Machine-learning estimates, not calculations

crystal & functional & remark & work of separation [J/m²] \\
\hline
cubic RuAl(100)/half-Heusler DyNiSb(100) interface & ML-r2SCAN+rVV10 & this method failed a lab check: work of separation & 3.7 \\
hexagonal SrPd$_{5}$(0001)/cubic SrF$_{2}$(111) interface & ML-r2SCAN+rVV10 & this method failed a lab check: work of separation & 0.5 \\
cubic Nb$_{3}$Pt(110)/orthorhombic Gd$_{3}$NbO$_{7}$(100) interface & ML-r2SCAN+rVV10 & this method failed a lab check: work of separation & 2.7 \\
hexagonal V$_{2}$AlC(0001)/orthorhombic PdSi(101) interface & ML-r2SCAN+rVV10 & - & 4.1 \\
H-phase Ti$_{2}$AlN(0001)/body-centered cubic Li(100) interface & ML-r2SCAN+rVV10 & - & 2 \\
hexagonal WC(10$\bar{1}$1)/cubic TbHg(110) interface & ML-r2SCAN+rVV10 & - & 3.2 \\
P21/m NbSe3(10-1) on P-6m2 MoP(10-10) & ML-r2SCAN+rVV10 & - & 0.4 \\
hexagonal Ti(10$\bar{1}$0)/tetragonal MgF$_{2}$(100) interface & ML-r2SCAN+rVV10 & this method failed a lab check: work of separation & 1.3 \\
hexagonal NbN(10$\bar{1}$0)/cubic BaMoO$_{3}$(111) interface & ML-r2SCAN+rVV10 & - & 3 \\
L12-ordered CuAu$_{3}$(110)/orthorhombic Na$_{2}$PtO$_{2}$(001) interface & ML-r2SCAN+rVV10 & this method failed a lab check: work of separation & 0.8 \\
cubic YMg(100)/cubic ScAl$_{3}$(100) interface & ML-r2SCAN+rVV10 & - & 2.5 \\
α-CaF$_{2}$(111)/tetragonal Ag$_{2}$BaGeS$_{4}$(100) interface & ML-r2SCAN+rVV10 & - & 0.5 \\
InSe(0001) (P6$_{3}$/mmc)/cubic GeTe(111) interface & ML-r2SCAN+rVV10 & - & 0.4 \\
α-Co$_{2}$Si(100)/α-Ga(001) interface & ML-r2SCAN+rVV10 & - & 3.5 \\
orthorhombic YGe$_{3}$(001)/rhombohedral RbDyS$_{2}$(0001) interface & ML-r2SCAN+rVV10 & this method failed a lab check: work of separation & 0.3 \\
rhombohedral Sr$_{2}$NBr(0001)/zircon-type ZrSiO$_{4}$(100) interface & ML-r2SCAN+rVV10 & - & 0.3 \\
marcasite-type NiSb$_{2}$(010)/orthorhombic ScGe(111) interface & ML-r2SCAN+rVV10 & - & 1.3 \\
cubic ZnS(110)/trigonal CaCd$_{2}$As$_{2}$(0001) interface & ML-r2SCAN+rVV10 & - & 0.6 \\
cubic Laves phase YRh$_{2}$(100)/Cu3Au-type VIr$_{3}$(100) interface & ML-r2SCAN+rVV10 & - & 5.1 \\
rutile-type RuO$_{2}$(101)/TiAl3-type NbGa$_{3}$(001) interface & ML-r2SCAN+rVV10 & - & 2.5 \\
cubic Pd$_{3}$Sn(100)/tetragonal CuAu(001) interface & ML-r2SCAN+rVV10 & - & 4.4 \\
Pm-3m HoRh(110) on P21/c NdCuS2(001) & ML-r2SCAN+rVV10 & this method failed a lab check: work of separation & 1.8 \\
cubic GaSb(100)/tetragonal K$_{2}$MgH$_{4}$(001) interface & ML-r2SCAN+rVV10 & - & 0.3 \\
face-centered cubic Au(100)/CrSi2-type NbGe$_{2}$(0001) interface & ML-r2SCAN+rVV10 & - & 2.6 \\
Fm-3m HfO2(111) on I-42d MgGeAs2(100) & ML-r2SCAN+rVV10 & - & 0.9 \\
rhombohedral PtTe(0001)/trigonal Hf$_{2}$N$_{2}$S(01$\bar{1}$1) interface & ML-r2SCAN+rVV10 & this method failed a lab check: work of separation & 0.4 \\
TaN(10$\bar{1}$0) (P$\bar{6}$m2)/CuAu-type NbIr(101) interface & ML-r2SCAN+rVV10 & - & 3.2 \\
B2 LiTl(110)/cubic Th$_{3}$P$_{4}$(110) interface & ML-r2SCAN+rVV10 & this method failed a lab check: work of separation & 1.2 \\
P4/mmm CoPt(101) on P63/mcm Nb5N6(10-12) & ML-r2SCAN+rVV10 & - & 2.3 \\
Pd(111)/Ta$_{3}$N$_{5}$(011) (pseudobrookite structure) & ML-r2SCAN+rVV10 & this method failed its lab check & 1.8 \\
body-centered cubic Ta(110)/orthorhombic CaH$_{2}$(001) interface & ML-r2SCAN+rVV10 & this method failed a lab check: work of separation & 1.6 \\
B2 NdZn(111)/CaCu5-type ThIr$_{5}$(0001) interface & ML-r2SCAN+rVV10 & - & 4.7 \\